Predictions of a model fitted to DFT (not first-principles results)

V2GaC(0001) (P63/mmc) on top of SiO2(100) (P41212) by ML-r²SCAN+rVV10 (remark: this method failed a lab check) -> work of separation 3.33 J/m²
Fm-3m Cu(110) on R-3m Sr3V2O8(0001) by ML-r²SCAN+rVV10 (remark: this method failed a lab check) -> work of separation 0.87 J/m²
NbN(10-11) (P-6m2) on top of LaMg(100) (Pm-3m), lattice match 3 by ML-r²SCAN+rVV10 (remark: this method failed a lab check) -> work of separation 2.80 J/m²
Co(0001) (P63/mmc) on top of Nb3Te4(10-10) (P63/m) by ML-r²SCAN+rVV10 (remark: this method failed a lab check) -> work of separation 1.94 J/m²
SrSe(100) (Fm-3m) on top of SrTiO3(100) (P4mm) by ML-r²SCAN+rVV10 (remark: this method failed a lab check) -> work of separation 0.77 J/m²
Te2O5(001) (P21) on top of AlGa3N4(010) (Cm) [wurtzite (11-20)], lattice match 2 by ML-r²SCAN+rVV10 (remark: this method failed a lab check) -> work of separation 1.55 J/m²
BaPbO3(001) (Imma) on top of Ta2N(10-10) (P-31m) by ML-r²SCAN+rVV10 (remark: this method failed a lab check) -> work of separation 4.73 J/m²
Ta3N5(001) (Cmcm) on top of Mg3P2(110) (Ia-3) by ML-r²SCAN+rVV10 (remark: this method failed a lab check) -> work of separation 1.59 J/m²
CaCl2(010) (Pnnm) on top of Si2N2O(110) (Cmc21) by ML-r²SCAN+rVV10 (remark: this method failed a lab check) -> work of separation 1.12 J/m²
Ta3N5(110) (Cmcm) on top of AlInP2(001) (P-4m2) [zincblende (100)], lattice match 3 by ML-r²SCAN+rVV10 (remark: this method failed a lab check) -> work of separation 1.10 J/m²
Ba2ZnSb2(110) (Ibam) on top of CaTiO3(001) (Pnma) by ML-r²SCAN+rVV10 (remark: this method failed a lab check) -> work of separation 0.63 J/m²
CaS(100) (Fm-3m) on top of ZrIr3(100) (Pm-3m) by ML-r²SCAN+rVV10 (remark: this method failed a lab check) -> work of separation 2.14 J/m²
Pm-3m PrMg(110) on Pm-3m LuMg(110) by ML-r²SCAN+rVV10 (remark: this method failed a lab check) -> work of separation 2.11 J/m²
Nb(110) (Im-3m) on top of SiGe(110) (F-43m) by ML-r²SCAN+rVV10 (remark: this method failed a lab check) -> work of separation 3.52 J/m²
InSiTe3(0001) (P-31m) on top of RbSmO2(10-14) (R-3m) by ML-r²SCAN+rVV10 (remark: this method failed a lab check) -> work of separation 0.32 J/m²
Li(110) (Im-3m) on top of NiMnSb(110) (F-43m) by ML-r²SCAN+rVV10 (remark: this method failed a lab check) -> work of separation 1.90 J/m²
Ti2GaN(0001) (P63/mmc) on top of HfO2(10-1) (P21/c), lattice match 3 by ML-r²SCAN+rVV10 (remark: this method failed a lab check) -> work of separation 2.33 J/m²
SmRh(110) (Pm-3m) on top of TaON(100) (P21/c) by ML-r²SCAN+rVV10 (remark: this method failed a lab check) -> work of separation 2.18 J/m²
InSb(110) (F-43m) on top of CoO(100) (Fm-3m) by ML-r²SCAN+rVV10 (remark: this method failed a lab check) -> work of separation 0.56 J/m²
TiAl3(101) (I4/mmm) on top of Cu(110) (Fm-3m), lattice match 3 by ML-r²SCAN+rVV10 (remark: this method failed a lab check) -> work of separation 3.54 J/m²
ZrN(100) (Fm-3m) on top of TlAlF4(001) (P4/mmm) by ML-r²SCAN+rVV10 (remark: this method failed a lab check) -> work of separation 0.47 J/m²
CaO(100) (Fm-3m) on top of Ca3Ti2O7(110) (Cmc21) by ML-r²SCAN+rVV10 (remark: this method failed a lab check) -> work of separation 0.88 J/m²
LaSF(101) (P4/nmm) on top of AlInP2(100) (P-4m2) [zincblende (110)] by ML-r²SCAN+rVV10 (remark: this method failed a lab check) -> work of separation 1.04 J/m²
Hf3Ge2(110) (P4/mbm) on top of LaYO3(001) (Pnma) by ML-r²SCAN+rVV10 (remark: this method failed a lab check) -> work of separation 2.42 J/m²
ErAuSn(110) (F-43m) on top of SrTiO3(110) (Pm-3m) by ML-r²SCAN+rVV10 (remark: this method failed a lab check) -> work of separation 1.76 J/m²
P63/mmc C(0001) on Fm-3m KH(100) by ML-r²SCAN+rVV10 (remark: this method failed a lab check) -> work of separation 0.23 J/m²
RbBr(100) (Fm-3m) on top of La2O3(110) (Ia-3) by ML-r²SCAN+rVV10 (remark: this method failed a lab check) -> work of separation 0.40 J/m²
RuAl(111) (Pm-3m) on top of TbHg(110) (Pm-3m), lattice match 3 by ML-r²SCAN+rVV10 (remark: this method failed a lab check) -> work of separation 3.80 J/m²
TmMg(100) (Pm-3m) on top of ZrGe2(021) (Cmcm) by ML-r²SCAN+rVV10 (remark: this method failed a lab check) -> work of separation 3.05 J/m²
PtCoO2(01-12) (R-3m) on top of MgO(100) (Fm-3m) by ML-r²SCAN+rVV10 (remark: this method failed a lab check) -> work of separation 1.52 J/m²
YSi2(10-10) (P6/mmm) on top of ZrTe5(010) (Cmcm) by ML-r²SCAN+rVV10 (remark: this method failed a lab check) -> work of separation 0.36 J/m²
Ti3AlN(100) (Pm-3m) on top of SnO2(100) (P42/mnm) by ML-r²SCAN+rVV10 (remark: this method failed a lab check) -> work of separation 3.89 J/m²